Formula  Space group  System  Functional  Remark  Result
amorphous As oxynitride with 6% N  -  -  ML-DFT-r2SCAN  a learned potential made the glass  formation energy per atom -1.70 eV per atom
Ba2LuO5  P1  neutral oxygen-site vacancy (VO), O-rich  ML-r2SCAN+U  -  ΔEf -0.16 eV
Ti6TaZn5  Cmmm  -  ML-DFT-r2SCAN  -  E_f -0.18 eV per atom
Mg3SrAg  Cm  -  ML-DFT-r2SCAN  -  predicted E_gap 0.00 eV